Rough figures, taken from calculations and perturbed at random

crystal, symmetry, system, theory, remark, result
bulk 2H-WSe2, -, V_Se defect paired with an empty Se lattice site at nearest-neighbour distance, approximate HSE06, -, "binding energy, neutral complex from neutral partners 0.59 eV"
zinc-blende CdTe, -, substitutional In on the Cd site and a single Ga atom replacing Cd side by side, approximate HSE06, -, ε(+2/0) referenced to the valence band edge 1.49 eV
"crystalline InGaZnO4, with Ga and Zn ordered in rows", -, nearest-neighbor pair of a silicon atom occupying a gallium site and hafnium substituting for indium, approximate HSE06, -, "binding energy, neutral complex from neutral partners -0.09 eV"
β-Ga2O3, -, Mg at a site normally held by Ga and a single Ca atom replacing Ga on neighbouring sites, approximate HSE06, the host may rearrange around Ca_Ga–Mg_Ga(+1), binding energy with the Fermi level at the host's own trapped hole's level 0.45 eV
wurtzite BeO, -, first-neighbour pair formed by one B atom in place of a host Be atom and the B_Be substitutional defect, approximate HSE06, -, (-1/-2) level measured from the valence band maximum 8.05 eV
monoclinic HfO2, -, complex of a La atom occupying a Hf site and a N_O substitution, approximate HSE06, -, binding energy of the -2 complex -0.31 eV
zincite (ZnO), -, In on Zn's site next to Li on Zn's site, approximate HSE06, Li_Zn probably holds its hole too weakly here, "energy lowering upon pairing, In_Zn(+1) + Li_Zn(-1) → In_Zn–Li_Zn(0) 0.76 eV"
monoclinic ZrO2, P21/c, nearest-neighbour pair of an extra F atom between lattice sites and the F interstitial, approximate HSE06, the host may rearrange around F_i–F_i(0); the host may rearrange around F_i(0); F_i can rearrange into a lower defect, binding energy for F_i(0) + F_i(0) → F_i–F_i(0) 1.44 eV
romarchite (SnO), -, substitutional N on the O site immediately neighbouring the Sn vacancy, approximate HSE06, -, thermodynamic charge transition level (-1/-3) from the valence band 0.07 eV
diamond cubic Si, -, Zn_Si-Zn_Si complex, approximate HSE06, -, neutral binding energy 1.56 eV
hexagonal La2O3, P-3m1, Si on the La site beside Al at a La site, approximate HSE06, -, binding energy (positive if they attract) (Al_La(0) + Si_La(+1) → Al_La–Si_La(+1)) -0.34 eV
Y3Al5O12, -, "Cl atom at an interstitial site in the +1 charge state, garnet", approximate r2SCAN, -, energy barrier for diffusion (excluding formation) (in all three dimensions) 1.97 eV
"hafnon, HfSiO4", -, substitutional N on the O site in the first coordination shell of one Ti atom in place of a host Hf atom, approximate HSE06, -, energy of the -1/-2 transition above the valence band top 4.88 eV
cubic GaAs, -, oxygen on the arsenic site paired with oxygen in place of one arsenic atom, approximate HSE06, the host may rearrange around O_As–O_As(0), +2/0 charge-state transition energy above the VBM 0.29 eV
zinc-blende SiGe, F-43m, "B on Ge's site next to Sn on Ge's site, an ordered alloy", approximate HSE06, B_Ge–Sn_Ge(-1) can rearrange into a lower defect; Sn_Ge(0) can rearrange into a lower defect, binding energy of the -1 complex 0.16 eV
hcp Ti, -, H atom at an interstitial site, approximate r2SCAN, -, long-range migration barrier (in all three dimensions) 0.79 eV
C, Fd-3m, N on the C sublattice and a single Si atom replacing C on neighbouring sites, approximate HSE06, -, transition level above valence band (0/-1) 4.27 eV
Si2N2O, Cmc21, nearest-neighbor pair of a vacancy on the N site and C substituting for N, approximate HSE06, C_N–v_N can rearrange into a lower defect, (-1/-2) level measured from the valence band maximum 4.65 eV
ZrN, Fm-3m, "Nb_Zr–V_Zr complex, rock-salt", approximate r2SCAN, -, diffusion barrier (in all three dimensions) 4.09 eV
B1 MgO, -, Ti on Mg's site next to interstitial H, approximate HSE06, -, E_B (neutral) 2.23 eV
rutile SnO2, -, single N atom replacing O directly beside N substituting for O, approximate HSE06, -, position of the -1/-2 level above the VBM 2.46 eV
In2O3, Ia-3, "Au(i) carrying total charge +1, bixbyite", approximate r2SCAN, -, migration barrier (in all three dimensions) 1 eV
wurtzite GaN, -, substitutional iron on the gallium sublattice paired with a S_N substitution, approximate HSE06, -, fixed-charge binding energy for Fe_Ga(-1) + S_N(+1) → Fe_Ga–S_N(0) 0.91 eV
zinc-blende GaP, -, mobile interstitial K with charge +1, approximate r2SCAN, -, migration barrier (in all three dimensions) 1.3 eV
theta-Al2O3, -, first-neighbour pair formed by a single N atom replacing O and the Hf_Al substitutional defect, approximate HSE06, -, fixed-charge binding energy for Hf_Al(+1) + N_O(+1) → Hf_Al–N_O(+2) -0.8 eV
4H-SiC, -, As substituting for Si next to Cl replacing a C atom, approximate HSE06, -, position of the +2/+1 level above the VBM 2.29 eV
InGaAs2, -, "interstitial C in charge state +2, ordered zinc-blende", approximate r2SCAN, -, hopping barrier for long-range diffusion (within the (0 0 1) plane) 1.41 eV
α-quartz SiO2, -, one S atom in place of a host O atom next to the O vacancy, approximate HSE06, S_O–v_O(-2) has rearranged away from the named sites; the host may rearrange around S_O–v_O(-2), binding energy (positive if they attract) (S_O(0) + v_O(-1) + e⁻ → S_O–v_O(-2)) 0.66 eV
TiC, -, "Ta_Ti + V_Ti complex, rock-salt", approximate r2SCAN, "The search reached its limit of time before it had tried every likely hop, so a lower path is likelier than usual; The C atoms round a vacancy of Ti can bond to each other in many ways, of which a search meets only some", rate-limiting migration barrier (in all three dimensions) 7.06 eV
bixbyite Y2O3, -, mobile interstitial F [-1], approximate r2SCAN, -, rate-limiting migration barrier (in all three dimensions) 1.55 eV
"Hf0.5Zr0.5O2 in hafnia's polar orthorhombic form, with Hf and Zr in alternate (001) planes", -, one Si atom in place of a host Hf atom directly beside F at a site normally held by O, approximate HSE06, some electrons of Si_Hf(-2) may be the host's own, binding energy for F_O(+1) + Si_Hf(-2) → F_O–Si_Hf(-1) 0.53 eV
zinc-blende GaSb, F-43m, Ga replacing a Sb atom, approximate HSE06, Ga_Sb(0) may not be converged; Ga_Sb(-1) may not be converged, 0/-1 transition level relative to the CBM (downward) 0.59 eV